Machine-learning estimates, not calculations

| Crystal | Space group | System | Functional | Remark | Result |
|---|---|---|---|---|---|
| 4H-SiC | - | B on Si's site next to Sr on Si's site | ML-estimated HSE06 | - | binding energy, neutral complex from neutral partners 1.74 eV |
| baddeleyite (ZrO2) | - | complex of Al at a site normally held by Zr and the Zr vacancy at nearest-neighbour separation | estimated HSE06 | - | charge-conserving binding energy for Al_Zr(-1) + v_Zr(-2) → Al_Zr–v_Zr(-3) 0.7 eV |
| crystalline InGaZnO4, with Ga and Zn ordered in rows | - | single Al atom replacing In and Ti occupying one Zn site side by side | surrogate HSE06 | - | reaction energy gain for Al_In(0) + Ti_Zn(+2) → Al_In–Ti_Zn(+2) 0.07 eV |
| Cu2O | Pn-3m | Ga-on-Cu substitution and substitutional Mo on the Cu site side by side | ML-estimated HSE06 | - | binding energy at E_F = mid-gap -0.13 eV |
| beta-gallium(III) oxide | C2/m | substitutional beryllium on the gallium site adjacent to vanadium at an interstitial site | ML-HSE06 hybrid DFT | - | E_bind ((Be_Ga-vanadium_i)^{+2} formed from Be_Ga^{-1} + vanadium_i^{+3}, positive means attraction) 2.33 eV |
| cubic Y2O3 | Ia-3 | N atom at an interstitial site beside Be substituting for Y | ML-estimated HSE06 | shallow levels aren't counted | +2/+1 level relative to the VBM 1.41 eV |
| HfZrO4 | Pc | Re on Hf's site next to a vacancy of O, an ordered alloy | estimated HSE06 | - | binding energy (positive if they attract) (Re_Hf(0) + v_O(+2) → Re_Hf–v_O(+2)) 0.45 eV |
| InP | F-43m | interstitial S diffusion, zinc-blende, charge +2 | ML-HSE06 | - | kinetic barrier to long-range diffusion 1.38 eV |
| c-Si | - | Pd at a site normally held by Si paired with the Fe interstitial at nearest-neighbour distance | ML-predicted HSE06 | shallow levels aren't counted | 0/-1 ionization level above the VBM 0.95 eV |
| c-BAs | - | nearest-neighbour pair of a single S atom replacing As and Te on the As sublattice | ML-predicted HSE06 | - | complex binding energy for total charge 0 0.66 eV |
| bixbyite In2O3 | Ia-3 | copper interstitial paired with an O_i interstitial | ML-estimated HSE06 | shallow levels aren't counted | ε(+3/+2) above the valence band maximum 0.35 eV |
| GeO2 | P42/mnm | S_i with charge +2, rutile | ML-estimated r2SCAN | - | long-range migration barrier 1.61 eV |
| monoclinic HfO2 | - | complex of substitutional Sc on the Hf sublattice and interstitial Co | surrogate HSE06 | shallow levels aren't counted | transition level below conduction band (+2/+1) 4.04 eV |
| diamond | - | complex of Ge on the C site and an extra, interstitial Cl atom | ML-estimated HSE06 | - | charge-conserving binding energy for Ge_C(0) + Cl_i(-1) → Ge_C–Cl_i(-1) 0.51 eV |
| zinc-blende GaSb | - | 0 state of mobile interstitial Mo | ML-estimated r2SCAN | - | migration barrier 0.98 eV |
| alpha-Al2O3 | R-3c | nearest-neighbor pair of substitutional F on the O sublattice and Al substituting for O | ML-predicted HSE06 | shallow levels aren't counted | +4/+2 level relative to the VBM 3.25 eV |
| α-quartz SiO2 | - | nearest-neighbor pair of a hydrogen atom at an interstitial site and calcium at a silicon site | surrogate HSE06 | - | fixed-charge binding energy (q = -3) -1.11 eV |
| A-La2O3 | - | complex of Lu at a site normally held by La and C at a site normally held by O at nearest-neighbour separation | surrogate HSE06 | - | charge-neutral pair binding energy 0.42 eV |
| diamond-cubic Ge | Fd-3m | Si-on-Ge substitution in the first coordination shell of Cl at a site normally held by Ge | ML-predicted HSE06 | - | pair binding energy (Cl_Ge(+2) + Si_Ge(0) → Cl_Ge–Si_Ge(+2)) 0.13 eV |
| wurtzite AlN | P63mc | Mg substituting for Al paired with a P_N substitution | surrogate HSE06 | - | binding energy (positive if they attract) (Mg_Al(-1) + P_N(+1) → Mg_Al–P_N(0)) 0.88 eV |
| wurtzite ZnO | P63mc | Ca on Zn's site next to Cu on Zn's site | surrogate HSE06 | - | binding energy (positive if they attract) (Fermi level at the conduction band's bottom) 0.08 eV |
| 2H-MoS2 | - | complex of the N-on-S substitution and Sn occupying one Mo site at nearest-neighbour separation | ML-predicted HSE06 | - | pair binding energy for a Fermi level at mid-gap -0.02 eV |
| wurtzite GaN | P63mc | vacant Ga site paired with the Ga vacancy at nearest-neighbour distance | estimated HSE06 | shallow levels aren't counted | -3/-4 charge-state transition energy above the VBM 2.67 eV |
| YOF | R-3m | diffusing Pd interstitials in the +2 charge state, rhombohedral | ML-predicted r2SCAN | - | migration barrier 2.1 eV |